| formula | symmetry | theory | estimated band gap [eV] |
|---|---|---|---|
| Ba₂Ra₂TcAuO₁₁ | #9 | ML-HSE06+D3 | 2.15 |